According to ML-r2SCAN, the neutral O vacancy in Sc₂O₃ in Ia3̄, cubic (under oxygen-rich conditions) has a ΔEf of 7.0 eV.

According to ML-r2SCAN, La₃ErSe₆ in R3̄c, rhombohedral (remark: 4f levels left out) has an estimated electronic band gap of 2.5 eV.

At the ML-r2SCAN level, the (001) face of Ag₂Te₁₂Pd₃O in Pmma, orthorhombic shows an E_vac − EF of 4.9 eV.

At the ML-r2SCAN+rVV10 with HSE06 band edges level, hexagonal WC(101̄0)/olivine-type BeAl₂O₄(010) (remark: this method failed a lab check) shows an electron injection barrier of 4.0 eV.

At the ML-r2SCAN level, the (201̄) face of Ga₂Ge₂O₇ in C2/m, monoclinic shows a surface energy of 0.9 J/m².

At the ML-r2SCAN level, Pb₂CdRuO₆ in C2/m, monoclinic shows an estimated electronic band gap of 0.1 eV.

At the ML-r2SCAN+rVV10 level, a-Hf₅B₈₂C₁₃ (at.%, mass density 2.475 g cm⁻³) (remark: a learned potential made the glass) shows an elastic modulus of 351 GPa.

According to ML-r2SCAN, Bi₃Mg on an amorphous HfSiO₄ substrate (remark: a learned potential made the glass) has a work of adhesion Wad for rigid separation of 0.8 J/m².